{"compound": "Zr6P2N", "space_group": "C2/m", "system": "(001) facet", "method": "an ML model of the study of adsorption in HSE06 (starting from r²SCAN's structures)", "HSE06-calculated nitrogen adsorption energy ΔE_N [eV]": -3.07}